Learned estimates of DFT results for known or invented materials

Calculations on Al5IrFe4 (space group #47) with ML-DFT (r2SCAN) yield an elastic constant C33 of 249 GPa.
With ML-DFT (r2SCAN), we obtain for AgPd4Ga (space group #47) an elastic constant C33 of 218 GPa.